Machine-learning estimates, not calculations

With ML-r2SCAN, we obtain for S_i carrying total charge -2 in Y2O3 in Ia-3 (bixbyite) a migration barrier of 1.71 eV.
With surrogate r2SCAN, we obtain for interstitial chromium diffusion in WSe2 in P63/mmc (bulk 2H, charge +3) a migration energy of 1.4 eV.
With estimated HSE06, we obtain for interstitial Zr diffusion in InP in F-43m (zinc-blende, charge +2) an activation energy for migration of 1.54 eV.
Calculations on Au(i), q = -1 in LiTaO3 in R3c (rhombohedral) with ML-r2SCAN yield an activation energy for migration of 1.31 eV.
With ML-estimated r2SCAN, we obtain for Co on interstitial sites with charge +2 in SiGe in F-43m (ordered zinc-blende) a migration barrier of 0.57 eV.
With surrogate HSE06, we obtain for mobile interstitial N, q = +5 in HfZrO4 (ordered ferroelectric) a migration barrier of 1.32 eV.
Calculations on Cl_O bound to a nearest-neighbour O vacancy in charge state +1 in TiO2 (anatase) with ML-estimated r2SCAN yield an energy barrier for diffusion (excluding formation) of 2.71 eV.
With estimated HSE06, we obtain for P_O bound to a nearest-neighbour O vacancy [-1] in BeO (wurtzite) a rate-limiting migration barrier of 5.11 eV.
Calculations on substitutional H on the Mo sublattice diffusing with a Mo vacancy in Mo (bcc) with estimated r2SCAN yield a migration enthalpy of 0.95 eV.
With ML-estimated r2SCAN, we obtain for migration of interstitial Mn in SiC in P63mc (4H, charge +1) a kinetic barrier to long-range diffusion of 3.27 eV.
With ML-predicted r2SCAN, we obtain for W interstitial in charge state +2 in ZnTe in F-43m (zinc-blende) a hopping barrier for long-range diffusion of 1.12 eV.
With ML-predicted r2SCAN, we obtain for interstitial Cr carrying total charge +1 in GaN (wurtzite) a migration energy of 1.33 eV.
With ML-predicted r2SCAN, we obtain for the 0 state of the interstitial Ti atom in GaSb in F-43m (zinc-blende) a hopping barrier for long-range diffusion of 1.12 eV.
Calculations on diffusing Na interstitials, q = +1 in YOF (rhombohedral) with ML-predicted r2SCAN yield a hopping barrier for long-range diffusion of 1.95 eV.